* Ni(001) on MoO2(100) (tugarinovite structure): ML-r2SCAN+rVV10 (remark: this method failed a lab check) adhesion work (no more than twice the surface energy of the metal) 2.35 J/m^2
* film of CuPd(110) on TiAl-ended Ti$_{3}$AlC(001): ML-r2SCAN+rVV10 (remark: this method failed a lab check) adhesion work (no more than twice the surface energy of the metal) 3.71 J/m^2
* film of CuPd(110) on α-cristobalite-type SiO$_{2}$(101): ML-r2SCAN+rVV10 (remark: this method failed a lab check) adhesion work (no more than twice the surface energy of the metal) 0.389 J/m^2
* film of TiN(001) on N-ended Ti$_{3}$AlN(111): ML-r2SCAN+rVV10 (remark: this method failed a lab check) adhesion work (no more than twice the surface energy of the metal) 2.17 J/m^2
* film of Ni(111) on RuB$_{2}$(110): ML-r2SCAN+rVV10 (remark: this method failed a lab check) adhesion work (no more than twice the surface energy of the metal) 4.47 J/m^2
* La(111) on ReB2(11−20) (rhenium diboride structure): ML-r2SCAN+rVV10 (remark: this method failed a lab check) adhesion work (no more than twice the surface energy of the metal) 1.69 J/m^2
* film of RuAl(110) on N-ended tungsten carbide-type TaN(0001): ML-r2SCAN+rVV10 (remark: this method failed a lab check) adhesion work (no more than twice the surface energy of the metal) 4.28 J/m^2
* Ag(111) on GeO2(0001) (quartz structure): ML-r2SCAN+rVV10 (remark: this method failed a lab check) adhesion work (no more than twice the surface energy of the metal) 0.393 J/m^2
* film of Au(111) on Mg-ended KMgF$_{3}$(001): ML-r2SCAN+rVV10 (remark: this method failed a lab check) adhesion work (no more than twice the surface energy of the metal) 0.446 J/m^2
* film of Ag(001) on WC-ended W$_{2}$C(110): ML-r2SCAN+rVV10 (remark: this method failed a lab check) adhesion work (no more than twice the surface energy of the metal) 2.46 J/m^2
* film of CoAl(110) on Y$_{2}$SiO$_{5}$(001): ML-r2SCAN+rVV10 (remark: this method failed a lab check) adhesion work (no more than twice the surface energy of the metal) 1.15 J/m^2
* film of Rh(111) on W$_{2}$C(101): ML-r2SCAN+rVV10 (remark: this method failed a lab check) adhesion work (no more than twice the surface energy of the metal) 4.68 J/m^2